Surrogate-model predictions

Crystal; Theory; Remark; Ideal work of separation [J m-2]
Im-3m Na(110) on P-3m1 MgBe2N2(0001); ML-r²SCAN+rVV10; this method failed a lab check: work of separation; 0.28
Pm-3m PrB6(111) on C2/c CaGa4O7(110); ML-r²SCAN+rVV10; this method failed a lab check: work of separation; 1.62
SrO(110) covered by Tl(0001); ML-r²SCAN+rVV10; this method failed a lab check: a work of adhesion's change between two substrates; 0.87
Immm Nb3B4(101) on R-3m PtTe(0001); ML-r²SCAN+rVV10; -; 1.79